Machine-learning estimates, not calculations

When the In (001)/RuAl₂ (111) interface is calculated with ML-r²SCAN+rVV10 (remark: this method failed a lab check: work of separation), the work of separation is 1.83 J/m^2. When the bcc W (110)/CrO₂ (100) interface is calculated with ML-r²SCAN+rVV10, the work of separation is 2.84 J/m^2.